Machine-learning estimates, not calculations

{"compound": "P2/c ZnWO4(010) on Pnma Ca2Si(100)", "method": "surrogate r2SCAN+rVV10", "work of separation [J/m2]": 1.13}
{"compound": "AlB2-type YSi2(11-20) with a tetragonal CuAu(001) overlayer", "method": "surrogate r2SCAN+rVV10", "work of separation [J/m2]": 2.75}
{"compound": "fcc Th(111) with a bcc Mo(111) overlayer", "method": "surrogate r2SCAN+rVV10", "work of separation [J/m2]": 3.49}
{"compound": "tetragonal AlInAs2(112) [zincblende (110)] with a cubic Cs2PtCl6(110) overlayer", "method": "surrogate r2SCAN+rVV10", "work of separation [J/m2]": 0.26}